ML estimates for materials that may not exist (not simulated directly):

With ML-r2SCAN, we obtain for SiO2/HfO2 (amorphous, oxide dipole layer with Bi/Sr = 75/25) (remark: a learned potential made the glass; this method failed a lab check; the HfO2 is largely crystalline) a ΔVt of -0.902 V. With ML-r2SCAN, we obtain for SiO2/HfO2 (amorphous, oxide dipole layer with Ge/Y = 75/25) (remark: a learned potential made the glass; this method failed a lab check; the HfO2 is largely crystalline) a ΔVt of -0.118 V. With ML-r2SCAN, we obtain for amorphous SiO2/HfO2 with an oxide layer of 75% Pm and 25% Yb (remark: a learned potential made the glass; this method failed a lab check; the HfO2 is largely crystalline) a ΔVt of -0.486 V. With ML-r2SCAN, we obtain for SiO2/HfO2 (amorphous, oxide dipole layer with Ag/Al = 75/25) (remark: a learned potential made the glass; this method failed a lab check; the HfO2 is largely crystalline) a ΔVt of -0.799 V. With ML-r2SCAN, we obtain for ZrO_x-inserted amorphous SiO2/HfO2 (remark: a learned potential made the glass; this method failed a lab check; the HfO2 is largely crystalline) a ΔVt of -0.091 V. Calculations on SiO2/HfO2 (amorphous, oxide dipole layer with Ag/Tc = 75/25) with ML-r2SCAN (remark: a learned potential made the glass; this method failed a lab check; the HfO2 is largely crystalline) yield a ΔVt of -0.767 V. With ML-r2SCAN, we obtain for SiO2/HfO2 (amorphous, oxide dipole layer with Sn/Nb = 75/25) (remark: a learned potential made the glass; this method failed a lab check; the HfO2 is largely crystalline) a ΔVt of -0.092 V. Calculations on SiO2/HfO2 (amorphous, oxide dipole layer with Yb/Ge = 75/25) with ML-r2SCAN (remark: a learned potential made the glass; this method failed a lab check; the HfO2 is largely crystalline) yield a ΔVt of -0.212 V. Calculations on SiO2/HfO2 (amorphous, oxide dipole layer with Ra/Nd = 75/25) with ML-r2SCAN (remark: a learned potential made the glass; this method failed a lab check; the HfO2 is largely crystalline) yield a ΔVt of -0.997 V. Calculations on amorphous SiO2/HfO2 with a mixed-oxide dipole layer (50% Gd, 50% Sc, 3.6×10¹⁴ cations/cm²) with ML-r2SCAN (remark: a learned potential made the glass; this method failed a lab check; the HfO2 is largely crystalline) yield a ΔVt of -0.297 V. With ML-r2SCAN, we obtain for SiO2/HfO2 (amorphous, oxide dipole layer with Pb/Zr = 50/50) (remark: a learned potential made the glass; this method failed a lab check; the HfO2 is largely crystalline) a ΔVt of -0.528 V. With ML-r2SCAN, we obtain for SiO2/HfO2 (amorphous, oxide dipole layer with Nb/La = 75/25) (remark: a learned potential made the glass; this method failed a lab check; the HfO2 is largely crystalline) a ΔVt of -0.280 V. With ML-r2SCAN, we obtain for amorphous SiO2/HfO2 with a mixed-oxide dipole layer (50% Sc, 50% Ta, 10.9×10¹⁴ cations/cm²) (remark: a learned potential made the glass; this method failed a lab check; the HfO2 is largely crystalline) a ΔVt of -0.094 V. With ML-r2SCAN, we obtain for SiO2/HfO2 (amorphous, oxide dipole layer with Eu/Nb = 50/50) (remark: a learned potential made the glass; this method failed a lab check; the HfO2 is largely crystalline) a ΔVt of -0.236 V. With ML-r2SCAN, we obtain for amorphous SiO2/HfO2 with a dipole layer of Pa oxide (3.6×10¹⁴ cations/cm²) (remark: a learned potential made the glass; this method failed a lab check; the HfO2 is largely crystalline) a ΔVt of -0.213 V. With ML-r2SCAN, we obtain for SiO2/HfO2 (amorphous, oxide dipole layer with Pm/Ce = 75/25) (remark: a learned potential made the glass; this method failed a lab check; the HfO2 is largely crystalline) a ΔVt of -0.526 V. With ML-r2SCAN, we obtain for SiO2/HfO2 (amorphous, oxide dipole layer with P/Ba = 75/25) (remark: a learned potential made the glass; this method failed a lab check; the HfO2 is largely crystalline) a ΔVt of -0.749 V. Calculations on GeO_x-inserted amorphous SiO2/HfO2 with ML-r2SCAN (remark: a learned potential made the glass; this method failed a lab check; the HfO2 is largely crystalline) yield a ΔVt of -0.060 V. Calculations on SiO2/HfO2 (amorphous, oxide dipole layer with Th/Sn = 75/25) with ML-r2SCAN (remark: a learned potential made the glass; this method failed a lab check; the HfO2 is largely crystalline) yield a ΔVt of -0.326 V. With ML-r2SCAN, we obtain for SiO2/HfO2 (amorphous, oxide dipole layer with Sc/Mo = 75/25) (remark: a learned potential made the glass; this method failed a lab check; the HfO2 is largely crystalline) a ΔVt of -0.146 V. With ML-r2SCAN, we obtain for SiO2/HfO2 (amorphous, oxide dipole layer with Al/U = 50/50) (remark: a learned potential made the glass; this method failed a lab check; the HfO2 is largely crystalline) a ΔVt of -0.010 V. With ML-r2SCAN, we obtain for SiO2/HfO2 (amorphous, oxide dipole layer with V/Be = 75/25) (remark: a learned potential made the glass; this method failed a lab check; the HfO2 is largely crystalline) a ΔVt of -0.088 V. With ML-r2SCAN, we obtain for SiO2/HfO2 (amorphous, oxide dipole layer with Be/W = 75/25) (remark: a learned potential made the glass; this method failed a lab check; the HfO2 is largely crystalline) a ΔVt of 0.095 V. Calculations on SiO2/HfO2 (amorphous, oxide dipole layer with Mo/Dy = 75/25) with ML-r2SCAN (remark: a learned potential made the glass; this method failed a lab check; the HfO2 is largely crystalline) yield a ΔVt of -0.240 V.